Learned estimates of DFT results for possibly hypothetical materials.

amorphous Sc0.6Y0.4O1.5 on monolayer MoSe2
functional: ML-r2SCAN with hybrid band edges
remark: a learned potential made the glass; this method failed a lab check
conduction band offset (insulator relative to the semiconductor): 2.8 eV

Ti₀.₇Ga₀.₃O₁.₈₅ gate dielectric on 3C-SiC
functional: ML-r2SCAN with hybrid band edges
remark: a learned potential made the glass; this method failed a lab check
conduction band offset (insulator relative to the semiconductor): 0.9 eV

Zr₀.₉Ba₀.₁O₁.₉ gate dielectric on GaN
functional: ML-r2SCAN with hybrid band edges
remark: a learned potential made the glass; this method failed a lab check
conduction band offset (insulator relative to the semiconductor): 1.5 eV

Sr₀.₅Si₀.₅O₁.₀₉N₀.₂₇ gate dielectric on single-layer MoS₂
functional: ML-r2SCAN with hybrid band edges
remark: a learned potential made the glass; this method failed a lab check
conduction band offset (insulator relative to the semiconductor): 3.2 eV

ErTaO₄ gate dielectric on single-layer MoS₂
functional: ML-r2SCAN with hybrid band edges
remark: a learned potential made the glass; this method failed a lab check; 4f levels left out
conduction band offset (insulator relative to the semiconductor): 2.2 eV

amorphous Ga0.7Nb0.3O1.8 on Ge
functional: ML-r2SCAN with hybrid band edges
remark: a learned potential made the glass; this method failed a lab check
conduction band offset (insulator relative to the semiconductor): 1.3 eV

Mg₀.₇Al₀.₃O₁.₁₅ gate dielectric on SiGe₃
functional: ML-r2SCAN with hybrid band edges
remark: a learned potential made the glass; this method failed a lab check
conduction band offset (insulator relative to the semiconductor): 2.2 eV

Be₀.₈Ti₀.₂O₁.₀₃N₀.₁₁ gate dielectric on 4H-SiC
functional: ML-r2SCAN with hybrid band edges
remark: a learned potential made the glass; this method failed a lab check
conduction band offset (insulator relative to the semiconductor): 0.3 eV

B₀.₆Al₀.₄O₀.₉₁N₀.₃₉ gate dielectric on single-layer WSe₂
functional: ML-r2SCAN with hybrid band edges
remark: a learned potential made the glass; this method failed a lab check
conduction band offset (insulator relative to the semiconductor): 1.9 eV

Pr₀.₅Si₀.₅O₁.₀₇N₀.₄₆ gate dielectric on InGaAs₂
functional: ML-r2SCAN with hybrid band edges
remark: a learned potential made the glass; this method failed a lab check; 4f levels left out
conduction band offset (insulator relative to the semiconductor): 2.9 eV

SiTiO₄ gate dielectric on InP
functional: ML-r2SCAN with hybrid band edges
remark: a learned potential made the glass; this method failed a lab check
conduction band offset (insulator relative to the semiconductor): 2.1 eV

Sc₀.₉Lu₀.₁O₁.₅ gate dielectric on single-layer WS₂
functional: ML-r2SCAN with hybrid band edges
remark: a learned potential made the glass; this method failed a lab check
conduction band offset (insulator relative to the semiconductor): 2.5 eV

amorphous La0.7Zr0.3O1.65 on monolayer MoS2
functional: ML-r2SCAN with hybrid band edges
remark: a learned potential made the glass; this method failed a lab check
conduction band offset (insulator relative to the semiconductor): 3.6 eV

Si₀.₃Ti₀.₇O₂ gate dielectric on Ge
functional: ML-r2SCAN with hybrid band edges
remark: a learned potential made the glass; this method failed a lab check
conduction band offset (insulator relative to the semiconductor): 1.6 eV

Y₀.₈B₀.₂O₀.₉₁N₀.₃₉ gate dielectric on GaN
functional: ML-r2SCAN with hybrid band edges
remark: a learned potential made the glass; this method failed a lab check
conduction band offset (insulator relative to the semiconductor): 1.3 eV

B₀.₇Sc₀.₃O₁.₅ gate dielectric on single-layer WSe₂
functional: ML-r2SCAN with hybrid band edges
remark: a learned potential made the glass; this method failed a lab check
conduction band offset (insulator relative to the semiconductor): 2.1 eV

B₀.₆Zn₀.₄O₀.₇₉N₀.₃₄ gate dielectric on GaN
functional: ML-r2SCAN with hybrid band edges
remark: a learned potential made the glass; this method failed a lab check
conduction band offset (insulator relative to the semiconductor): 2.3 eV

Sc₀.₅Hf₀.₅O₁.₂₇N₀.₃₂ gate dielectric on InSb
functional: ML-r2SCAN with hybrid band edges
remark: a learned potential made the glass; this method failed a lab check
conduction band offset (insulator relative to the semiconductor): 2.8 eV

amorphous AlScO3 on monolayer WSe2
functional: ML-r2SCAN with hybrid band edges
remark: a learned potential made the glass; this method failed a lab check
conduction band offset (insulator relative to the semiconductor): 1.9 eV

Ta₀.₆Ge₀.₄O₁.₉₇N₀.₂₂ gate dielectric on single-layer MoS₂
functional: ML-r2SCAN with hybrid band edges
remark: a learned potential made the glass; this method failed a lab check
conduction band offset (insulator relative to the semiconductor): 1.1 eV

Ti₀.₈Er₀.₂O₁.₆₃N₀.₁₈ gate dielectric on single-layer WS₂
functional: ML-r2SCAN with hybrid band edges
remark: a learned potential made the glass; this method failed a lab check; 4f levels left out
conduction band offset (insulator relative to the semiconductor): 0.4 eV

amorphous Ti0.9Hf0.1O2 on SiGe3
functional: ML-r2SCAN with hybrid band edges
remark: a learned potential made the glass; this method failed a lab check
conduction band offset (insulator relative to the semiconductor): 0.8 eV

Y₀.₆Al₀.₄O₁.₂₉N₀.₁₄ gate dielectric on GaN
functional: ML-r2SCAN with hybrid band edges
remark: a learned potential made the glass; this method failed a lab check
conduction band offset (insulator relative to the semiconductor): 1.6 eV

Er₀.₅Ga₀.₅O₀.₉₁N₀.₃₉ gate dielectric on GaN
functional: ML-r2SCAN with hybrid band edges
remark: a learned potential made the glass; this method failed a lab check; 4f levels left out
conduction band offset (insulator relative to the semiconductor): 0.7 eV

amorphous Sc0.7Ga0.3O1.5 on GaSb
functional: ML-r2SCAN with hybrid band edges
remark: a learned potential made the glass; this method failed a lab check
conduction band offset (insulator relative to the semiconductor): 1.8 eV

amorphous Zr0.7Ti0.3O2 on Si
functional: ML-r2SCAN with hybrid band edges
remark: a learned potential made the glass; this method failed a lab check
conduction band offset (insulator relative to the semiconductor): 0.6 eV

amorphous Ho0.5Ga0.5O1.09N0.27 on Si
functional: ML-r2SCAN with hybrid band edges
remark: a learned potential made the glass; this method failed a lab check; 4f levels left out
conduction band offset (insulator relative to the semiconductor): 0.7 eV

Ga₀.₆Y₀.₄O₁.₅ gate dielectric on Si
functional: ML-r2SCAN with hybrid band edges
remark: a learned potential made the glass; this method failed a lab check
conduction band offset (insulator relative to the semiconductor): 0.4 eV

amorphous Ba2Ta2O7 on monolayer MoTe2
functional: ML-r2SCAN with hybrid band edges
remark: a learned potential made the glass; this method failed a lab check
conduction band offset (insulator relative to the semiconductor): 2.6 eV

AlAmO₃ gate dielectric on GaN
functional: ML-r2SCAN with hybrid band edges
remark: a learned potential made the glass; this method failed a lab check
conduction band offset (insulator relative to the semiconductor): 1.8 eV

Zr₀.₅Y₀.₅O₁.₅N₀.₁₇ gate dielectric on GaN
functional: ML-r2SCAN with hybrid band edges
remark: a learned potential made the glass; this method failed a lab check
conduction band offset (insulator relative to the semiconductor): 1.3 eV

Pr₀.₉Ti₀.₁O₀.₉₄N₀.₄ gate dielectric on single-layer WSe₂
functional: ML-r2SCAN with hybrid band edges
remark: a learned potential made the glass; this method failed a lab check; 4f levels left out
conduction band offset (insulator relative to the semiconductor): 2.1 eV